junction between BaZr0.75Ti0.25O3 and BiGa0.75In0.25O3, pseudomorphic on K0.5Na0.5NbO3(001) / an ML model of a dielectric-dependent hybrid+SOC (remark: this method failed a lab check) / electron barrier from the first layer into the second: 0.09 eV
junction between KTaO3 and SrHfO3, pseudomorphic on CaZrO3(001) / an ML model of a dielectric-dependent hybrid+SOC (remark: this method failed a lab check) / electron barrier from the first layer into the second: 2.35 eV
YAl0.25In0.75O3/LaAl0.25Sc0.75O3 on KTa0.25Nb0.75O3(001) / an ML model of a dielectric-dependent hybrid+SOC (remark: this method failed a lab check) / electron barrier from the first layer into the second: 1.00 eV
LaScO3/Ba0.5Sr0.5HfO3 on SrZrO3(001) / an ML model of a dielectric-dependent hybrid+SOC (remark: this method failed a lab check) / electron barrier from the first layer into the second: -0.57 eV
junction between CaZr0.75Sn0.25O3 and Sr0.5Pb0.5TiO3, pseudomorphic on BaTiO3(001) / an ML model of a dielectric-dependent hybrid+SOC (remark: this method failed a lab check) / electron barrier from the first layer into the second: -2.27 eV
junction between β-Al0.5In0.5GaO3 and β-(Al0.75Ga0.25)2O3, pseudomorphic on β-Al0.5In0.25Ga1.25O3(010) / an ML model of a dielectric-dependent hybrid+SOC (remark: this method failed a lab check) / electron barrier from the first layer into the second: 1.53 eV
junction between LaGa0.75Sc0.25O3 and SrHf0.5Sn0.5O3, pseudomorphic on BaZr0.25Ge0.75O3(001) / an ML model of a dielectric-dependent hybrid+SOC (remark: this method failed a lab check) / electron barrier from the first layer into the second: -0.02 eV
β-Al0.5In0.25Ga1.25O3/β-AlIn0.5Ga0.5O3 on β-Ga2O3(−201) / an ML model of a dielectric-dependent hybrid+SOC (remark: this method failed a lab check) / electron barrier from the first layer into the second: 0.03 eV